However they are worded, all statements below give machine-learned estimates of the named method's results, not calculations or measurements. Some random noise has been added.

We consider the In_Ge substitutional defect sitting between the Lu5Si3 film and the Ge(001) surface (remark: an idealized interface), for which the ML-r2SCAN meta-GGA interfacial segregation energy (energy at the preferred interface site, taking the semiconductor interior as zero) is about -0.95 eV.
The table lists the ML-HSE06 hybrid DFT pair binding energy for neutral defects (positive if bound) for Sc$_{\mathrm{Si}}$–Co$_{\mathrm{Si}}$ in zinc blende SiGe (F$\bar{4}$3m, cubic, chemically ordered alloy) as 0.7 eV.
If ML-r²SCAN+rVV10 is used for Au(001) on CoSi(110) with 9.8 atoms of aluminum per square nanometre where the two meet (remark: this method has passed no lab check, and failed one on pairs that react), the resulting interfacial work of separation is about 2.4 J m-2.
The short answer is that the ML-HSE06 hybrid DFT binding energy for neutral pair from neutral constituents (isolated defects minus complex) for silver at an interstitial site next to manganese replacing silicon (Ag$_{\mathrm{i}}$–Mn$_{\mathrm{Si}}$) in zinc-blende Si$_{0.5}$Ge$_{0.5}$ (ordered alloy phase) is about 2.0 eV.
In this work, the complex binding energy (neutral pair from neutral constituents, positive means attraction) for a Ta–Zn defect pair (Ta_{i}–Zn_{i}) in wurtzite AlN at the ML-HSE06 hybrid DFT level is 0.6 eV.
Turning to boron on a host lattice site where Zr5Ge3 meets Si(110) (remark: an idealized interface), the ML-r2SCAN meta-GGA energy of segregation (dopant at the optimal interface site minus dopant in the semiconductor) amounts to -1.49 eV.
Estimated pairing energy for neutral pair from neutral constituents (positive = bound) for interstitial B next to interstitial Ti in hexagonal La2O3 (P-3m1) (ML-HSE06 hybrid DFT): 2.0 eV.
The ML-r2SCAN meta-GGA result for the segregation energy (minimum dopant energy over interface sites minus its energy within the semiconductor) of substitutional nitrogen on the Ge site located at the Ge(001)/Hf5Si3 boundary (remark: an idealized interface) is -4.2 eV.
The interstitial trapping energy for vanadium at an interstitial site added to a vacancy whose nearest neighbours include four Be in diamond-cubic Ge (Fd-3m) (remark: all defects neutral), according to ML-HSE06 hybrid DFT, is 2.2 eV.
When phosphorus substituting for Ge at the boundary between Ge(110) and a film of ZrGe2 (C49) (remark: an idealized interface) is treated with ML-r2SCAN meta-GGA, the segregation energy (negative when the best interface site is more stable than a site inside the semiconductor) is about -1.5 eV.
Q: What is the ML-HSE06 hybrid DFT binding energy (positive if they attract) (between neutral defects) for C on O's site next to interstitial Pt in rutile GeO2 (P42/mnm)? A: 4.36 eV.
